Properties predicted by machine learning (not simulated directly).

ML-r2SCAN predicts that Ca6Mg7Ga11 (space group Pmmm) has an imaginary part of the dielectric constant at a wavelength of 633 nm of 20.3.

ML-r²SCAN+rVV10 gives Ce10Sc9Te12S3 (space group P63/m) an imaginary part of the dielectric constant at a wavelength of 633 nm of 8.3.